formula & space group & theory & remark & result \\
\hline
a-Al$_{0.65}$P$_{0.35}$O$_{x}$N$_{y}$ (N/(N+O) = 0.42) & - & ML-r2SCAN+rVV10 & a learned potential made the glass & formation energy E$_{f}$ -2.2 eV/atom \\
RhSn$_{2}$/SiGe(001) & - & ML-r²SCAN & - & γ$_{int}$ 0.7 J/m2 \\
Ca$_{3}$Cr deposited on a-Al$_{2}$O$_{3}$ & - & ML-r²SCAN & a learned potential made the glass; this method failed a lab check & effective metal work function 3.3 eV \\
Tm$_{2}$O$_{2}$Se(11$\bar{2}$0) surface & P$\bar{3}$m1, no. 164 & ML-r²SCAN & 4f levels left out & E$_{vac}$ − E$_{VBM}$ 4.8 eV \\
RaSr3Ti4O12 & P4/mmm & ML-r2SCAN+rVV10 & - & estimated bandgap 2.2 eV \\
CoTc deposited on a-Al$_{2}$O$_{3}$ & - & ML-r²SCAN & a learned potential made the glass & work of adhesion W$_{ad}$ for rigid separation 1.9 J/m2 \\
Ca$_{2}$Ag$_{3}$Au$_{4}$(010) surface & Fmmm, no. 69 & ML-r²SCAN & - & surface energy per unit area 0.9 J/m2 \\
Y$_{2}$Pd$_{5}$Ga$_{3}$ & Cmc2$_{1}$, no. 36 & ML-r²SCAN & - & enthalpy of formation -0.9 eV/atom \\